Estimated by a model fitted to DFT

Within ML-r²SCAN+rVV10, Fm-3m ErAs(100)/Pm-3m MgAg(111) is found to have a work of separation of 1.35 J m-2.
Within ML-r²SCAN+rVV10, Fm-3m Ag(111)/Fm-3m Fe3Al(111) is found to have a work of separation of 2.53 J m-2.
P63/mmc Tb(10-10)/Fm-3m TaC(100) was studied in ML-r²SCAN+rVV10, where its work of separation equals 2.72 J m-2.
I-42d AgAlSe2(103) on P63mc AlN(10-10) was studied in ML-r²SCAN+rVV10, where its work of separation equals 0.88 J m-2.
F-43m ZnS(110)/I41/amd ZrSiO4(100) was studied in ML-r²SCAN+rVV10, where its work of separation equals 0.34 J m-2.
Within ML-r²SCAN+rVV10, Pbca ZnAs(010) on Pnma LaRhO3(001) is found to have a work of separation of 1.68 J m-2.
Within ML-r²SCAN+rVV10, P-4m2 InGaAs2(112) [zincblende (110)]/Fm-3m SrCl2(110) is found to have a work of separation of 0.33 J m-2.
P63/mcm Hf5Al3N(10-10)/P-4m2 InGaP2(112) [zincblende (110)] was studied in ML-r²SCAN+rVV10 (remark: this method failed a lab check: work of separation), where its work of separation equals 2.28 J m-2.
P6/mmm ThIr5(10-10)/Pbcn V2C(111) was studied in ML-r²SCAN+rVV10, where its work of separation equals 5.07 J m-2.
Pm-3m Rb3AuO(110)/I4/mmm BaO2(001) was studied in ML-r²SCAN+rVV10, where its work of separation equals 0.51 J m-2.
Im-3m Na(110)/Fd-3m Ge(110) was studied in ML-r²SCAN+rVV10 (remark: this method failed a lab check: work of separation), where its work of separation equals 1.65 J m-2.
Within ML-r²SCAN+rVV10, P-43m Cu3TaTe4(100)/I-42m Cu2ZnSiTe4(001) is found to have a work of separation of 0.82 J m-2.
Within ML-r²SCAN+rVV10, P21 HfZrO4(001) [ferroelectric hafnia (100)]/Cmc21 Si2N2O(110) is found to have a work of separation of 2.78 J m-2.
Within ML-r²SCAN+rVV10, Pmmn Cu3Ge(001)/P63/mcm Ti5Si3(10-10) is found to have a work of separation of 3.63 J m-2.
Within ML-r²SCAN+rVV10, Pnma Pd3B(110)/Im-3m Ta(110) is found to have a work of separation of 4.3 J m-2.
Within ML-r²SCAN+rVV10, Im-3m Fe(110) on P4/mbm Ta3B2(111) is found to have a work of separation of 4.89 J m-2.
P21/c MoO2(100)/Fddd TiSi2(001) was studied in ML-r²SCAN+rVV10, where its work of separation equals 2.39 J m-2.
Within ML-r²SCAN+rVV10, Pnma CsPbBr3(010) on P4/nmm LaCuOSe(100) is found to have a work of separation of 0.67 J m-2.
Pnma Ir2Si(100)/Fm-3m Pb(100) was studied in ML-r²SCAN+rVV10, where its work of separation equals 2.62 J m-2.
Within ML-r²SCAN+rVV10, F-43m BAs(111)A/Pnma SrZnO2(001) is found to have a work of separation of 2.67 J m-2.
Within ML-r²SCAN+rVV10, Fm-3m Ir(111) on I41/a BaWO4(101) (remark: this method failed a lab check: work of separation) is found to have a work of separation of 0.65 J m-2.
Within ML-r²SCAN+rVV10, P-3m1 CaMg2Bi2(0001)/Pnma MoO3(100) is found to have a work of separation of 1.18 J m-2.
Within ML-r²SCAN+rVV10, Fm-3m InTe(111)/P63/mcm Hf5Ge3(10-11) is found to have a work of separation of 2.18 J m-2.
Within ML-r²SCAN+rVV10, Pm-3n W(100)/Cmcm ScSi(010) is found to have a work of separation of 3.37 J m-2.